Source of all values: a machine-learned model estimating the named method's output, not calculations or measurements. Some random noise has been added.

Modelling the Al-on-Si substitution at the interface between Li and Si(001) (remark: an idealized interface) with ML-estimated r2SCAN, one finds that the interface segregation energy is -1.4 eV.
The ML-estimated r2SCAN value of the solute segregation energy (energy with the dopant at its preferred interface site less that with it in the semiconductor) for the amorphous SrO/SiGe(001) heterointerface hosting one Pt atom in an interstitial position (remark: an idealized interface; a learned potential made the glass) is -1.6 eV.
ML-estimated r2SCAN | the Be_Si substitutional defect at the interface between Ni2Ge and Si(110) (remark: an idealized interface) | bulk-to-interface transfer energy (dopant energy at the best interface site minus that in the semiconductor) | -1.81 eV
With the ML-estimated r2SCAN functional, the bulk-to-interface segregation energy for interstitial Pd at the boundary between Si(001) and a film of amorphous HfTiO4 (remark: an idealized interface; a learned potential made the glass) works out to about -0.31 eV.
The value we adopt for the ML-estimated r2SCAN energy of segregation (dopant at the optimal interface site minus dopant in the semiconductor) of one Sb atom in place of a host Si atom at the plane of contact between PtGa2 and Si(111) (remark: an idealized interface) is -1.14 eV.
For the Sn_Si substitutional defect at the boundary between Si(111) and a film of TiB2 (remark: an idealized interface), we find the ML-estimated r2SCAN segregation energy (energy change on moving the dopant from inside the semiconductor to its most stable interface site) to be -0.56 eV.
